Machine-learning estimates, not calculations

o-hafnium dioxide [Pca2_1], Fe–Nb defect pair (FeHf–NbHf) by surrogate HSE06 => complex binding energy (energy released on pairing) for Fe_Hf^{2-} + Nb_Hf^{3-} -> (Fe_Hf–Nb_Hf)^{5-} -0.56 eV
α-aluminium oxide, S–H defect pair (S_O–H_i) by estimated HSE06 => complex binding energy (energy released on pairing) for Fermi energy at the valence band edge -0.99 eV
3C-carborundum [F-43m], diffusion of Si-site Ti via Si vacancies, q=+4 by estimated r²SCAN => migration barrier 5.06 eV
α-quartz silicon dioxide [P3_221], P–H defect pair (P_Si–H_i) by estimated HSE06 (remark: shallow levels aren't counted) => (0/2−) level relative to the valence band maximum 7.21 eV